Properties predicted by machine learning (not simulated directly).

We ran ML-HSE06 on a learned potential's paths on Cu vacancy hopping in TiAlGaCuO4 in Cmm2 (ion charge: 1, path: the easiest) and found that its migration barrier is 0.8 eV.
We ran ML-HSE06 on Rb4CuAgAs2 in C2/m and found that its predicted energy band gap is 1.8 eV.
When Cs2La2ZrSe6 in C2/m is calculated with ML-r2SCAN+rVV10, the shear modulus of elasticity is 16 GPa.
When Mn3Sn2(1 0 2) surface in Pnma is calculated with ML-r2SCAN, the work function Φ is 4.3 eV.